Estimates, from a fitted model

Columns: ML-estimated elastic constant C33 [gigapascals]; ML-estimated room-temperature thermal conductivity [W/mK]; ML-estimated Debye temperature [K]; ML-estimated mean atomic volume [Å³]; ML-estimated point of fusion [K]
KAs3: 31.3, 1.54, 180, 30.4, 730
ErBWC: 358, 21.8, 440, 12.90, 2500
Cr$_{3}$B$_{3}$F$_{17}$: 70, 3.36, 390, 12.41, 840
Na$_{2}$ReF$_{6}$: 66, 1.64, 290, 13.46, 830
Ca0.9Sr0.1H2O2: 35.2, 9.9, 400, 11.02, 1000
B2 C1 Fe2 Ho1: 289, 15.9, 480, 10.85, 2000
ZrFe$_{2}$MgC$_{2}$: 251, 7.6, 490, 12.00, 1700
La$_{0.04}$V$_{0.96}$Si$_{2}$: 404, 15.1, 740, 13.16, 1900
ZnBrF: 40.1, 1.93, 220, 19.86, 820
Yb2.04O0.06Se2.94: 107, 1.26, 200, 25.2, 1700
Sc5AlSb3: 144, 4.55, 330, 22.4, 2000
TeGeO$_{4}$: 84, 2.67, 300, 14.07, 1100
barium chlorobromide: 50, 1.05, 200, 31.3, 1100
K4Y3Ni9H6O9: 107, 5.9, 360, 12.20, 1100
Sr3GaCSiO8: 169, 1.51, 420, 13.50, 1700
AgSe: 62, 2.35, 150, 22.7, 870
VGe2: 332, 10.2, 490, 14.89, 1400
BaLi$_{8}$Zr$_{2}$ClF$_{17}$: 97, 1.59, 430, 11.77, 980
LiNiBr$_{3}$: 36.4, 1.48, 180, 23.3, 840
Ni$_{5}$P$_{3}$O$_{12}$F: 238, 4.45, 590, 10.51, 1600
As$_{0.1}$P$_{0.9}$: 45.9, 9.0, 300, 19.95, 860
ScC$_{2}$: 348, 56, 540, 11.40, 2300
Nd$_{2}$MoO$_{6}$ (P4$_{2}$/mnm): 217, 2.52, 380, 14.07, 2000
copper diiodide: 27.1, 1.48, 130, 32.1, 650